{"compound": "monoclinic C4H10Br2CuN2O4", "space_group": "C2/c", "method": "ML-HSE06", "estimated band gap [eV]": 3.40}
{"compound": "orthorhombic Sr2UO5 (strontium uranium oxide)", "space_group": "Cmce", "method": "ML-DD-RSH-CAM with spin-orbit coupling", "estimated band gap [eV]": 5.64}
{"compound": "Cr2Ni11Sn2Sb2", "space_group": "P-3m1", "method": "ML-HSE06", "estimated band gap [eV]": 0.00}
{"compound": "orthorhombic Pr5Pt2O12 (praseodymium platinum oxide)", "space_group": "P212121", "method": "ML-HSE06", "remark": "4f levels left out", "estimated band gap [eV]": 0.70}